A machine-learned model estimated all of the following values to approximate the stated functional; they are not calculations or measurements. Some random noise has been added.

The surrogate HSE06 prediction for the sequential binding energy (energy with which the preformed neutral cluster holds one further neutral interstitial) of Ni at an interstitial site bound to a single Al4V defect in germanium is 2.07 eV.
Surrogate HSE06 predicts the neutral-state binding energy for a pair of adjacent defects in silicon comprising the Pd_i defect and F at a site normally held by Si to be 3.13 eV.
This section concerns Ta(110) in contact with tetragonal zirconia-type HfO2(101) across an interface containing F at 13.4 atoms per nm² (remark: not checked against measurements), whose work of separation (relaxed separated slabs minus the joined interface, per unit area, with the impurity on its preferred side) in surrogate r2SCAN is 0.18 J/m2.
Our surrogate r2SCAN estimate of the best-site segregation energy (interface minus semiconductor interior) for one Ni atom in an interstitial position in the interfacial region of amorphous Lu0.8Ti0.2O1.6/Si(001) (remark: an idealized interface; a learned potential made the glass) is 0.1 eV.
This section concerns the Li_i defect at the TaSi2/Ge(111) interface (remark: an idealized interface), whose segregation energy (final minus initial energy as the dopant leaves the semiconductor interior for the best interface site) in surrogate r2SCAN is -0.60 eV.
Entry for Ge occupying one Si site at the La5Si3 (relaxed from COD 1531377)/Si(001) interface (remark: an idealized interface): surrogate r2SCAN segregation energy (final minus initial energy as the dopant leaves the semiconductor interior for the best interface site) = -0.12 eV.
The surrogate HSE06 value of the pairing energy (isolated neutral defects minus neutral pair, positive if bound) for Zr at an interstitial site and Mg on the Si sublattice in adjacent positions in the SiGe lattice is 2.2 eV.
Entry for the first-neighbour pair formed by an extra Zn atom between lattice sites and the Co_i defect in Hf0.5Zr0.5O2 in hafnia's polar orthorhombic form, with Hf and Zr in alternate (001) planes (remark: all defects neutral): surrogate HSE06 pair binding energy = 0.4 eV.
The entry for a dopant-vacancy complex of composition Mg3AlV in Ge (Fd-3m) records the surrogate HSE06 total association energy (energy released when the vacancy and all dopants come together, all species neutral) as 3.6 eV.
